Estimated by a model fitted to DFT

wurtzite BeO, Fe_i-N_i
functional: ML-estimated hybrid DFT (HSE06)
complex binding energy ((Fe_i-N_i) (q = -5) formed from Fe_i (q = -2) + N_i (q = -3), isolated defects minus complex): -0.48 eV

Si, Cr_i-Li_i
functional: ML-estimated hybrid DFT (HSE06)
remark: shallow levels aren't counted
transition level ε(+2/+1) measured from the VBM: 0.63 eV

polar orthorhombic HfO2, interstitial iron (Fe_i) diffusion, charge state +3
functional: estimated DFT (r2SCAN)
migration barrier: 2.63 eV

4H-SiC (space group P63mc), N on C's site next to interstitial Co
functional: ML-hybrid DFT (HSE06)
remark: shallow levels aren't counted
donor ionization energy (+1/0): 0.83 eV

monoclinic ZrO2, Ti_Zr-Li_i
functional: surrogate hybrid DFT (HSE06)
complex binding energy (EF at the CBM, isolated defects minus complex): 0.61 eV

ceria (CeO2) (space group Fm-3m), Al on Ce's site next to a vacancy of O
functional: ML-estimated hybrid DFT (HSE06)
complex binding energy ((Al_Ce-V_O) (q = +1) formed from Al_Ce (q = -1) + V_O (q = +2), isolated defects minus complex): 0.93 eV

α-quartz GeO2, interstitial vanadium diffusion, charge state +1
functional: ML-DFT (r2SCAN)
migration barrier: 1.08 eV

GaN, C_Ga-Hf_Ga
functional: ML-hybrid DFT (HSE06)
remark: shallow levels aren't counted
donor ionization energy (+1/0): 0.18 eV

ordered crystalline InGaZnO4, interstitial hydrogen (H_i) diffusion, charge state -1
functional: ML-estimated DFT (r2SCAN)
migration barrier: 0.84 eV

anatase TiO2 (space group I41/amd), In on Ti's site next to In on Ti's site
functional: ML-predicted hybrid DFT (HSE06)
complex binding energy (neutral pair from neutral constituents, isolated defects minus complex): 0.52 eV

β-Ga2O3, diffusion of the Br_O-V_O complex, charge state +1
functional: surrogate DFT (r2SCAN)
migration barrier: 3.69 eV

ZnTe, diffusion of the Re_Zn-V_Zn complex, charge state -3
functional: ML-predicted DFT (r2SCAN)
migration barrier: 1.7 eV

rhombohedral LaAlO3 (space group R-3c), Na on La's site next to interstitial F
functional: estimated hybrid DFT (HSE06)
remark: shallow levels aren't counted
transition level ε(−2/−3) measured from the VBM: 1.5 eV

2H-WS2 (space group P6_3/mmc), Se_S-Zr_W
functional: ML-hybrid DFT (HSE06)
remark: shallow levels aren't counted
acceptor ionization energy (0/−1): 0.17 eV

hexagonal La2O3, Y_La-Zn_La
functional: surrogate hybrid DFT (HSE06)
complex binding energy ((Y_La-Zn_La) (q = -3) formed from Y_La (q = 0) + Zn_La (q = -3), isolated defects minus complex): 0.19 eV

quartz (SiO2) (space group P3_221), P_Si-S_O
functional: ML-predicted hybrid DFT (HSE06)
remark: shallow levels aren't counted
transition level ε(+2/+1) measured down from the CBM: 7.76 eV